Machine-learning estimates, not calculations

Crystal & Theory & Remark & W$_{sep}$ [J m-2] \\
\hline
hexagonal HfB$_{2}$(11$\bar{2}$0)/TiO$_{2}$(101) (P4$_{2}$/mnm) & ML-estimated r2SCAN+rVV10 & this method failed a lab check: work of separation & 2.2 \\
cubic Laves phase YRh$_{2}$(111)/hexagonal Sm(0001) & ML-estimated r2SCAN+rVV10 & - & 2.97 \\
I4/mcm CsN3(101) on R-3m AgInO2(01-12) & ML-estimated r2SCAN+rVV10 & - & 0.63 \\
tetragonal TiAl$_{3}$(101)/α-W(110) & ML-estimated r2SCAN+rVV10 & - & 4.28 \\
A15 W(100)/A15 Nb$_{3}$Te(110) & ML-estimated r2SCAN+rVV10 & - & 5.68 \\
hexagonal NbB$_{2}$(0001)/cubic HoTl(110) & ML-estimated r2SCAN+rVV10 & - & 3.49 \\
P-6m2 MoP(10-10) on F-43m ScNiSb(110) & ML-estimated r2SCAN+rVV10 & this method failed a lab check: work of separation & 2.18 \\
Pm-3m NbO(100) on R-3m MoB2(10-14) & ML-estimated r2SCAN+rVV10 & - & 3.97 \\
orthorhombic SrN$_{6}$(001)/cubic NaBr(100) & ML-estimated r2SCAN+rVV10 & - & 0.25 \\
tetragonal Ti$_{5}$Se$_{4}$(110)/sillenite-type Bi$_{12}$SiO$_{20}$(110) & ML-estimated r2SCAN+rVV10 & this method failed a lab check: work of separation & 1.37 \\
monoclinic CuAl(10$\bar{1}$)/hexagonal LaZn$_{5}$(0001) & ML-estimated r2SCAN+rVV10 & - & 2.59 \\
Fm-3m Cu(110) on P-1 HfZrO4(001) [baddeleyite (001)] & ML-estimated r2SCAN+rVV10 & this method failed a lab check: work of separation & 1.32 \\
rhombohedral perovskite LaCuO$_{3}$(01$\bar{1}$2)/cubic Cu$_{3}$TaSe$_{4}$(110) & ML-estimated r2SCAN+rVV10 & this method failed a lab check: work of separation & 1 \\
α-Li$_{2}$O(111)/orthorhombic SrH$_{2}$(011) & ML-estimated r2SCAN+rVV10 & - & 0.4 \\
monoclinic Ga$_{2}$O$_{3}$(100)/orthorhombic V$_{2}$MoO$_{8}$(010) & ML-estimated r2SCAN+rVV10 & - & 0.95 \\
Fm-3m Tl2PtCl6(111) on Fm-3m K2PdCl6(111) & ML-estimated r2SCAN+rVV10 & - & 0.33 \\
P63/mmc NbSe2(0001) on P-62m TaN(10-11) & ML-estimated r2SCAN+rVV10 & - & 1.26 \\
I4/mmm Pt2Si(100) on P-3m1 BaMg2As2(0001) & ML-estimated r2SCAN+rVV10 & this method failed a lab check: work of separation & 1.66 \\
tetragonal CoPt(101)/rhombohedral KNdTe$_{2}$(10$\bar{1}$4) & ML-estimated r2SCAN+rVV10 & this method failed a lab check: work of separation & 1.45 \\
1T-PtTe$_{2}$(0001)/β-Ta$_{2}$N(11$\bar{2}$$\bar{1}$) & ML-estimated r2SCAN+rVV10 & - & 1.74 \\
orthorhombic Fe$_{3}$Al$_{2}$Si$_{4}$(010)/D88 Ti$_{5}$Si$_{3}$(10$\bar{1}$0) & ML-estimated r2SCAN+rVV10 & - & 3.62 \\
I4/m Nb4N5(100) on P3121 Se(10-10) & ML-estimated r2SCAN+rVV10 & this method failed a lab check: work of separation & 1.7 \\
orthorhombic ZrPtGe(100)/orthorhombic K$_{2}$Se$_{3}$(010) & ML-estimated r2SCAN+rVV10 & this method failed a lab check: work of separation & 3.32 \\
Fe(110) on HfSi(210) (FeB structure) & ML-estimated r2SCAN+rVV10 & this method has passed no lab check, and failed one on pairs that react & 3.88 \\
Cmmm Ta5B6(010) on Fm-3m ErSb(100) & ML-estimated r2SCAN+rVV10 & - & 2.26 \\
P63/mmc Os(0001) on Pm-3m LaCd(110) & ML-estimated r2SCAN+rVV10 & - & 3.36 \\
Pnma LaYO3(001) on P21/c NdSe2(100) & ML-estimated r2SCAN+rVV10 & - & 1.15 \\
tetragonal TaAs(101)/rhombohedral Bi$_{2}$Se$_{3}$(0001) & ML-estimated r2SCAN+rVV10 & this method failed a lab check: work of separation & 1.14 \\
fcc Cu(111)/tetragonal Ba$_{2}$OTe(001) & ML-estimated r2SCAN+rVV10 & this method failed a lab check: work of separation & 0.77 \\
TiSi$_{2}$(010) (Fddd)/rhombohedral Bi$_{2}$Te$_{2}$Se(0001) & ML-estimated r2SCAN+rVV10 & this method failed a lab check: work of separation & 0.69 \\
D8m W$_{5}$Si$_{3}$(101)/rhombohedral MoS$_{2}$(0001) & ML-estimated r2SCAN+rVV10 & this method failed a lab check: work of separation & 1.09 \\
hexagonal Pm(0001)/tetragonal CuBSe$_{2}$(101) & ML-estimated r2SCAN+rVV10 & this method failed a lab check: work of separation & 2.24 \\